Surrogate-model predictions for possibly hypothetical materials (not first-principles results).

When the AlRh3In(001) surface (Pmmn, No. 59) is calculated with ML-r²SCAN+rVV10, the specific surface energy is 1.85 J m⁻².
We ran ML-r²SCAN+rVV10 on the (0001) surface of SnSe2 (R-3m) and found that its specific surface energy is 0.14 J m⁻².
We ran ML-r2SCAN on the Ir5PdCo4(010) surface (Amm2, No. 38) and found that its specific surface energy is 2.26 J m⁻².
When the Bi3Pd9Ba2(10-1) surface (C2/c, No. 15) is calculated with ML-r2SCAN, the specific surface energy is 0.77 J m⁻².
When the MnNa2Se2(130) surface (Ibam, No. 72) is calculated with ML-r2SCAN, the specific surface energy is 0.35 J m⁻².
When the CaIF(10-10) surface (P-62m, No. 189) is calculated with ML-r²SCAN+rVV10, the specific surface energy is 0.30 J m⁻².
We ran ML-r2SCAN on the (100) surface of Ni8SnMo3N4 (I4mm) and found that its specific surface energy is 1.63 J m⁻².
We ran ML-r²SCAN+rVV10 on the CuPtSb8Cl24(201) surface (Cmm2, No. 35) and found that its specific surface energy is 0.17 J m⁻².
When the Au2CsSi2(001) surface (I4/mmm, No. 139) is calculated with ML-r²SCAN+rVV10, the specific surface energy is 0.50 J m⁻².
We ran ML-r²SCAN+rVV10 on the (001) surface of KSn2Br5 (I4/mcm) and found that its specific surface energy is 0.21 J m⁻².
We ran ML-r2SCAN on the (001) surface of SrSiO2(OH)2 (P212121) and found that its specific surface energy is 0.67 J m⁻².
When the Mn2Ac3LiO9(10-14) surface (P-3m1, No. 164) is calculated with ML-r2SCAN, the specific surface energy is 1.30 J m⁻².